Estimated by a model fitted to DFT

{"compound": "TiO2", "space_group": "I41/amd", "system": "F migration by the vacancy mechanism, anatase, on O's site, paired with a vacancy of O, charge +1", "method": "ML-DFT-r2SCAN", "migration barrier [eV]": 2.29}